Estimates for ideal, clean interfaces

| formula | functional | remark | work of separation [J/m²] |
|---|---|---|---|
| I4/mcm Mo2B(001) on C2/m Al2O3(100) | ML-predicted r2SCAN+rVV10 | this method failed a lab check: work of separation | 1.54 |
| CuMnAs(001)/CZTS(100) interface | ML-predicted r2SCAN+rVV10 | this method failed a lab check: work of separation | 1.94 |
| V<sub>3</sub>Sb(111)/niobium phosphide (101) interface | ML-predicted r2SCAN+rVV10 | - | 4.09 |
| indium(110)/cadmium(10-11) interface | ML-predicted r2SCAN+rVV10 | - | 1.12 |
| P-6m2 LiPd(0001) on Pm-3n W(110) | ML-predicted r2SCAN+rVV10 | - | 4.11 |
| NdHg(111)/gallium phosphide (110) interface | ML-predicted r2SCAN+rVV10 | this method failed a lab check: work of separation | 1.65 |
| YCu<sub>5</sub>(11-21)/VNi<sub>3</sub>(112) interface | ML-predicted r2SCAN+rVV10 | - | 3.86 |
| sodium(110) bonded to Al<sub>2</sub>SiO<sub>5</sub>(001) | ML-predicted r2SCAN+rVV10 | this method failed a lab check: a work of adhesion's change between two substrates | 0.94 |